monoclinic Al2Ni4La3 in C2/m | ML-r²SCAN | minimum unscreened ħω_p over polarizations: 2.35 eV
tetragonal Zn2YGe2 in P4/n | ML-r²SCAN | minimum unscreened ħω_p over polarizations: 2.86 eV
BaPtAuMg2 in P21/m | ML-r2SCAN+rVV10 | minimum unscreened ħω_p over polarizations: 3.16 eV
rhombohedral FeBa2O3S in R-3m | ML-r²SCAN | minimum unscreened ħω_p over polarizations: 0.44 eV
tetragonal Al5AgNiSn in I4mm | ML-r²SCAN | minimum unscreened ħω_p over polarizations: 4.95 eV
Sr2AlBi7 in P-4m2 | ML-r²SCAN | minimum unscreened ħω_p over polarizations: 2.09 eV
tetragonal PdMnHf in I4mm | ML-r²SCAN | minimum unscreened ħω_p over polarizations: 2.94 eV
orthorhombic Rh11Pt3Ni5Sc3Y10 in Pmmm | ML-r²SCAN | minimum unscreened ħω_p over polarizations: 2.60 eV